Estimates for ideal, clean interfaces

According to ML-estimated r²SCAN+rVV10, tetragonal ZrH₂(101) on top of cubic GeTe(100) (remark: this method failed a lab check: work of separation) has an ideal work of separation of 1.36 J m⁻².
According to ML-estimated r²SCAN+rVV10, Im-3m K(110) on Immm Na2PtO2(011) (remark: this method failed a lab check: work of separation) has an ideal work of separation of 0.35 J m⁻².
At the ML-estimated r²SCAN+rVV10 level, cubic ScPdSb(110) on top of cubic SrN₂O₆(110) shows an ideal work of separation of 0.83 J m⁻².
According to ML-estimated r²SCAN+rVV10, Fm-3m HfO2(110) on F-43m LiZnN(110) has an ideal work of separation of 3.07 J m⁻².
According to ML-estimated r²SCAN+rVV10, cubic Mo₃Si(100) on top of tetragonal Fe₂B(101) has an ideal work of separation of 4.06 J m⁻².
At the ML-estimated r²SCAN+rVV10 level, NbN(110) with a Ca(111) overlayer (remark: this method has passed no lab check, and failed one on pairs that react) shows an ideal work of separation of 2.93 J m⁻².
At the ML-estimated r²SCAN+rVV10 level, hexagonal Sm(0001) on top of tetragonal Mo₅Ge₃(110) shows an ideal work of separation of 3.45 J m⁻².
According to ML-estimated r²SCAN+rVV10, monoclinic CuAl(001) on top of orthorhombic BaH₂(100) (remark: this method failed a lab check: work of separation) has an ideal work of separation of 1.45 J m⁻².
At the ML-estimated r²SCAN+rVV10 level, trigonal Ti₃O(0001) on top of cubic Cu₃Au(111) shows an ideal work of separation of 4.05 J m⁻².
At the ML-estimated r²SCAN+rVV10 level, rock-salt TbAs(100) on top of trigonal HfTe₂(0001) shows an ideal work of separation of 0.42 J m⁻².
According to ML-estimated r²SCAN+rVV10, Pm-3m VRh3(100) on P63/mmc AlTi4N3(0001) has an ideal work of separation of 5.89 J m⁻².
According to ML-estimated r²SCAN+rVV10, cubic Fe(100) on top of cubic PbS(110) (remark: this method failed a lab check: work of separation) has an ideal work of separation of 1.88 J m⁻².
At the ML-estimated r²SCAN+rVV10 level, MoSi2-type TaNi₂(112) on top of trigonal SiTe₂(0001) shows an ideal work of separation of 2.77 J m⁻².
At the ML-estimated r²SCAN+rVV10 level, C15 NdMg₂(100) on top of cubic YMg(100) shows an ideal work of separation of 1.91 J m⁻².
According to ML-estimated r²SCAN+rVV10, hcp Er(101̄0) on top of hexagonal Re(0001) has an ideal work of separation of 3.85 J m⁻².
At the ML-estimated r²SCAN+rVV10 level, LaAlO₃(101̄0) with a Pb(111) overlayer (remark: this method failed a lab check: a work of adhesion's change between two substrates) shows an ideal work of separation of 0.49 J m⁻².
According to ML-estimated r²SCAN+rVV10, cubic PdCu₃(100) on top of cubic C(111) (remark: this method failed a lab check: work of separation) has an ideal work of separation of 3.85 J m⁻².
According to ML-estimated r²SCAN+rVV10, half-Heusler NdPdBi(100) on top of tetragonal AgYTe₂(100) has an ideal work of separation of 0.94 J m⁻².
At the ML-estimated r²SCAN+rVV10 level, cubic RbBr(100) on top of cubic ZnSe(100) shows an ideal work of separation of 0.32 J m⁻².
According to ML-estimated r²SCAN+rVV10, cubic LuS(100) on top of hexagonal Pm(0001) has an ideal work of separation of 1.61 J m⁻².
At the ML-estimated r²SCAN+rVV10 level, trigonal La₂O₂Se(011̄1) on top of trigonal Sm₂O₂Se(011̄1) shows an ideal work of separation of 1.24 J m⁻².
According to ML-estimated r²SCAN+rVV10, antiperovskite Ti₃AlC(100) on top of tetragonal CdGeAs₂(100) (remark: this method failed a lab check: work of separation) has an ideal work of separation of 3.03 J m⁻².
According to ML-estimated r²SCAN+rVV10, face-centered cubic Ag(111) on top of tetragonal BaWO₄(112) (remark: this method failed a lab check: work of separation) has an ideal work of separation of 0.56 J m⁻².
At the ML-estimated r²SCAN+rVV10 level, Cmcm Sr3Sn2O7(100) on P4/nmm LaOCl(001) shows an ideal work of separation of 0.58 J m⁻².